Machine-learning estimates, not calculations

## monoclinic HfO2 (P21/c), substitutional molybdenum on the hafnium site adjacent to substitutional phosphorus on the hafnium site (Mo_Hf–P_Hf)
surrogate hybrid DFT (HSE06) results
complex binding energy for (Mo_Hf-P_Hf)³⁻ formed from Mo_Hf⁻ + P_Hf²⁻ (energy released on pairing): 0.23 eV